compound, space group, case, theory, remark, formation energy (EF = Eg/2) [eV]
Ca2SiO4 (dicalcium silicate), Fd-3m, "Al substituting for Ca, at the allowed chemical potentials that minimize its formation energy", ML-r2SCAN with HSE06 band edges, further charges may be stable, 0.40